To the reader: each result here is what a machine-learned model estimates the named functional would give, not a calculation or measurement. Some random noise has been added.

The entry for a substitutional S atom located at the Si(111)/ErAu boundary (remark: an idealized interface) records the ML-estimated r2SCAN segregation energy (dopant energy at the best interface site minus that inside the semiconductor) as about -2.46 eV.
Modelling an extra vanadium atom between lattice sites at an interface site in the Nb/SiGe(110) stack (remark: an idealized interface) with ML-estimated r2SCAN, one finds that the segregation energy (energy change on moving the dopant from inside the semiconductor to its most stable interface site) is -2.3 eV.
Next is an interface between Nb and Si(001) containing S substituting for Si (remark: an idealized interface), where ML-estimated r2SCAN puts the segregation energy per atom (most stable interface position minus a position inside the semiconductor) at about -2.1 eV.
For a single P atom replacing Si placed at the V3Ge-on-Si(001) interface (remark: an idealized interface), we find the ML-estimated r2SCAN minimum segregation energy (interface minus semiconductor interior, at the most favourable site) to be about -1.3 eV.
Within the ML-estimated r2SCAN approximation, the segregation energy for Zn at an interstitial site placed at the ErBi-on-Si(110) interface (remark: an idealized interface) takes the value -2.2 eV.
Note on a single Ti interstitial at the interface of TaPd2 (relaxed from COD 1523675) on Ge(110) (remark: an idealized interface): interface segregation energy (referenced to the dopant inside the semiconductor, negative if the best interface site attracts it) with ML-estimated r2SCAN is -3.17 eV.
For interstitial Nb at the junction of TiAl and Si(001) (remark: an idealized interface), the best-site segregation energy at the ML-estimated r2SCAN level of theory is about -2.9 eV.
With the ML-estimated r2SCAN functional, the dopant segregation energy for an interstitial Ag atom at the boundary between Si(111) and a film of Al (fcc) (remark: an idealized interface) works out to -2.73 eV.
The ML-estimated r2SCAN prediction for the segregation energy per atom (most stable interface position minus a position inside the semiconductor) of N at an interstitial site at the junction of PtGa2 and Ge(111) (remark: an idealized interface) is about -0.4 eV.
Checked the ML-estimated r2SCAN energy of segregation (dopant at the optimal interface site minus dopant in the semiconductor) for Bi occupying one Si site at the buried interface of Pt3Si (cementite type)-covered SiGe(001) (remark: an idealized interface) and got -1.16 eV.
For the interfacial segregation energy of one Ag atom in an interstitial position located at the Si(001)/Ca5Ge3 boundary (remark: an idealized interface), ML-estimated r2SCAN yields about -2.1 eV.
Turning to one F atom in an interstitial position at the junction of GdSi (FeB type) and Ge(110) (remark: an idealized interface), the ML-estimated r2SCAN interfacial segregation energy (energy at the preferred interface site, taking the semiconductor interior as zero) amounts to about -3.29 eV.
If you need the dopant segregation energy for the Ta interstitial at the junction of Mo (bcc) and Si(111) (remark: an idealized interface), ML-estimated r2SCAN gives -3.0 eV.
Based on ML-estimated r2SCAN, the solute segregation energy (energy with the dopant at its preferred interface site less that with it in the semiconductor) for an interface between amorphous Y0.8Al0.2O1.5 and Si(001) containing substitutional Bi (remark: an idealized interface; a learned potential made the glass) is estimated at about -0.3 eV.
